Estimates, from a fitted model

For each compound: ML-estimated electronic dielectric constant; ML-estimated atomic volume Ω [Å³]
Bi1 P1 S2 Te1 11.9 26.5
Ag1 Rb1 S1 4.40 27.3
Fe1 I3 6.0 35.6
AlS 5.9 20.9
CaK2Si1.5C0.5O6 2.52 14.40
Cd1 Nb2 O9 Pb3 5.9 14.20
HgAg2SnS4 (P31) 7.0 24.3
Hf0.0563Ti0.8827P0.089O1.972 5.4 11.27
Cs2HgSnS0.38Se3.62 4.94 34.8
Cd0.85Ba0.15F2 2.38 13.87
Al0.64In0.13Ga0.2231Pr0.0069N 4.59 11.32
O7 Sr4 Y2 3.61 16.29
F4 Mg1 2.15 12.52
Mn1 Nd4 O1 Te6 9.5 27.9
Al12 Ba2 Mg2 O22 2.69 12.73
Lu1 Mo1 O3 5.1 11.90
Ba4 O9 P2 3.04 16.16
Ge3(CrI3)4 6.7 33.1
Br1 Ca2 I4 Rb1 3.08 43.3
I5 V1 6.9 38.3
Ba0.98Sr0.02O 3.82 21.2
Cu2ZnSnS0.41Se3.59 8.8 22.7
GaBi0.02P0.98 9.3 20.5
Sr4Ga2S7 4.82 24.6
SeF6 1.92 14.77
Ba1 Gd1 O5 V1 4.00 15.16
Ag1 Ga1 O8 S2 2.84 12.15
Cu1.92Ag0.08GeS3 9.0 18.68
Fe0.7Cu0.3Cr2S4 (No. 227) 12.0 17.39
Al0.448B0.192In0.13Ga0.23N 4.58 10.56
NiSe0.75S0.25 14.6 15.28
F5 Na3 Tl2 2.62 16.44